ML-r2SCAN+rVV10 gives the WSSe bilayer (remark: this method failed a lab check) a work of separation of 0.35 J/m². ML-r2SCAN meta-GGA predicts that melt-quenched amorphous NiFeP (atomic ratio Ni:Fe:P = 57:26:17) (remark: a learned potential made the glass; the modulus is about 15% above a fully relaxed glass's) has a Young's modulus of 126 GPa. ML-r2SCAN+rVV10 predicts that CuBrI (Pn-3m) has a mean electron effective mass of 1.2 electron masses. ML-HSE06 hybrid DFT predicts that the (10-11) facet of B2O3 (#152) (from the bulk band edges) has an ionization potential of 9.9 eV. ML-r2SCAN+rVV10 with HSE06 band edges predicts that B2 LiTl(110) deposited on rhombohedral RbLaSe2(10-14), lattice match 2 (remark: this method failed a lab check) has an electron barrier of 0.6 eV. ML-r2SCAN meta-GGA predicts that Ga5Pd2La (#75) has a plasma frequency of 4.4 eV. ML-HSE06 hybrid DFT predicts that frolovite (CaB2O8H8) has an estimated band gap of 7.4 eV. ML-r2SCAN+rVV10 predicts that MoMg2Se4 (#111) has a hole mass of 2.1 m_e.